## orthorhombic tantalum indium nitride Ta3InN (space group Cmcm), (130) surface
ML-r2SCAN results
energy of carbon adsorption with the regularized-restored SCAN (r²SCAN) functional: 1.22 eV

## magnesium iodide (01-11)/SnSb2Te4(0001) heterointerface
ML-r²SCAN+rVV10 with HSE06 band edges results
valence band offset of MgI2 with respect to SnSb2Te4: -1.77 eV

## IrLa on amorphous ZrO2 with 4.5 O/nm² between them
ML-r2SCAN results
remark: a learned potential made the glass; this method failed a lab check
effective workfunction Φ_eff: 3.59 eV

## monoclinic CaB10O10S6 (space group C2/c), (10-1) surface, from the bulk band edges
ML-r2SCAN results
VBM depth below vacuum: 6.35 eV

## orthorhombic barium lanthanum gold oxide BaLaAuO3 (space group Cmcm)
ML-HSE06 results
estimated band gap: 3.68 eV

## erbium monosilicide/3C-SiC(110) stack
ML-r2SCAN results
interface energy E_int: 2.21 J/m2

## amorphous Se0.47Ga0.17As0.16S0.11Ge0.09
ML-r²SCAN+D3 results
remark: a learned potential made the glass
energy of formation: -0.30 eV/atom

## tetragonal NaV3ZnCu2S8 (space group P-42m)
ML-r2SCAN results
bulk modulus B0: 39.0 GPa